crystal; space group; system; method; remark; result
intermetallic Nb2CrRh9; P-4m2; -; ML-r²SCAN; -; formation energy per atom -0.41 eV atom⁻¹
Y2NiS (yttrium nickel sulfide); Cmcm; (001) surface plane; ML-r²SCAN; -; electron work function 3.07 eV
BaSr3Ho2Ta2O12; P2/c; (010) surface; ML-r²SCAN; -; surface energy γ 1.26 J m-2
In3CoO6 (indium cobalt oxide); Cmc2_1; -; ML-HSE06; -; electronic part of the relative permittivity (εel) 4.62
amorphous SiO2/HfO2 with an oxide layer of 75% Rb and 25% Tl; -; -; ML-r²SCAN; "a learned potential made the glass; this method failed a lab check; the HfO2 is largely crystalline"; Vth shift -1.891 V
BiAl0.25Y0.75O3/PbZr0.25Ti0.75O3 heterojunction, strained to Sr0.5Pb0.5Hf0.25Ti0.75O3 (001); -; -; an ML model of a dielectric-dependent hybrid + SOC; this method failed a lab check; valence band offset of the first layer with respect to the second layer 0.03 eV
amorphous Zr66Ti14Hf13Al7 oxide; -; -; ML-r2SCAN with HSE06's shift; "a learned potential made the glass; this method failed a lab check"; estimated Tauc gap energy ET 4.48 eV
Au3In on Ge(001); -; -; ML-r2SCAN with HSE06 band edges; this method failed a lab check; electron injection barrier 0.68 eV